Estimates, from a fitted model

# ML-estimated work function [electron-volts]; ML-estimated Debye temperature [kelvins]; ML-estimated mean atomic volume [Å³]; ML-estimated thermal conductivity [W/(m K)]
H9Si5, 4.70 315 14.82 10
Hf0.95Zr0.05C0.97, 4.18 568 12.80 33
SAl3C3, 4.37 714 12.31 12
Cs6SnTe3F22, 5.03 156 19.79 0.61
AlCuSnO4, 5.65 508 11.16 4.7
SmTe3, 4.79 176 30.0 23
C2Fe7, 4.19 418 9.88 13
Bi3SrO, 3.81 136 27.7 6.1